ML estimates (not simulated directly).

crystal	space group	case	method	ionization potential [eV]
LaMgAuTe$_{3}$ (1 0 -4) surface	P2$_{1}$/m	-	ML-r2SCAN+rVV10	4.9
PuH2S	Pmmn	(001) surface	ML-DFT (r2SCAN)	5.3
ZnBi$_{2}$SbO$_{2}$F$_{7}$ (1 1 0) surface	P4/nmm	-	ML-DFT (r2SCAN)	6.4
Mg3ScN3	P31	(01-11) surface	ML-DFT (r2SCAN)	3.4
CdGaAsO (1 0 0) surface	P2	-	ML-r2SCAN+rVV10	5.0
MgSc$_{2}$O$_{4}$ (1 1 -3) surface	C2/m	-	ML-r2SCAN+U	6.3
YAsO$_{4}$ (1 0 0) surface	I4$_{1}$/a	-	ML-r2SCAN+rVV10	7.7
NaHf$_{2}$N$_{3}$ (1 0 1) surface	I4/mmm	-	ML-DFT (r2SCAN)	3.8
RbSi$_{3}$As$_{3}$ (1 1 0) surface	Pmn2$_{1}$	-	ML-r2SCAN+rVV10	3.9
Sc$_{6}$WO$_{12}$ (11-20) surface	R-3	-	ML-r2SCAN+rVV10	5.5
Rb$_{3}$SrZn$_{2}$F$_{9}$ (10-13) surface	P-3m1	-	ML-DFT (r2SCAN)	6.7
FrKCu2TeS	Pmmn	(010) surface	ML-DFT (r2SCAN)	3.3
CaPdO$_{3}$ (11-20) surface	R3c	-	ML-r2SCAN+rVV10	6.3
LiBe$_{2}$GaTe$_{4}$ (1 0 2) surface	I-42m	-	ML-r2SCAN+rVV10	5.5
B$_{2}$O$_{2}$(O$_{2}$)	P-3m1	(01-11) facet	ML-DFT (r2SCAN)	8.1
ZnGa$_{2}$SiN$_{4}$ (1 0 2) surface	I-42m	-	ML-r2SCAN+rVV10	5.6